Estimated by a model fitted to DFT

{"formula": "ScNi₂(110)/MgSb₂O₆(100)", "xc": "ML-estimated r²SCAN+rVV10", "remark": "this method failed a lab check: work of separation", "work of separation (WoS) [J/m²]": 3.96}
{"formula": "Nb₃Ge(100)/CuSe₂(010)", "xc": "ML-estimated r²SCAN+rVV10", "work of separation (WoS) [J/m²]": 3.32}
{"formula": "Ti₈Se₃(001)/NbSb₂(001)", "xc": "ML-estimated r²SCAN+rVV10", "work of separation (WoS) [J/m²]": 2.77}
{"formula": "NaF(100)/Ca₃PN(100)", "xc": "ML-estimated r²SCAN+rVV10", "work of separation (WoS) [J/m²]": 0.48}
{"formula": "SrTiO₃(110)/ScAlN₂(010) [wurtzite (10-10)]", "xc": "ML-estimated r²SCAN+rVV10", "work of separation (WoS) [J/m²]": 1.66}
{"formula": "IrO₂(100)/Sr(101̄1)", "xc": "ML-estimated r²SCAN+rVV10", "work of separation (WoS) [J/m²]": 4.52}
{"formula": "TbTe(100)/TmTl(111)", "xc": "ML-estimated r²SCAN+rVV10", "work of separation (WoS) [J/m²]": 1.27}
{"formula": "SrSn(111)/Si(110)", "xc": "ML-estimated r²SCAN+rVV10", "remark": "this method failed a lab check: work of separation", "work of separation (WoS) [J/m²]": 1.6}
{"formula": "NbP(001)/Cu₂ZnSnS₄(001)", "xc": "ML-estimated r²SCAN+rVV10", "remark": "this method failed a lab check: work of separation", "work of separation (WoS) [J/m²]": 3.02}
{"formula": "K₂SnCl₆(110)/ZnSe(110)", "xc": "ML-estimated r²SCAN+rVV10", "work of separation (WoS) [J/m²]": 0.23}
{"formula": "B₆P(101̄1)/LaInO₃(001)", "xc": "ML-estimated r²SCAN+rVV10", "work of separation (WoS) [J/m²]": 2.62}
{"formula": "Sb(0001) on KCl(110) (rock salt structure)", "xc": "ML-estimated r²SCAN+rVV10", "remark": "this method failed a lab check: a work of adhesion's change between two substrates", "interfacial cleavage energy [J/m²]": 0.21}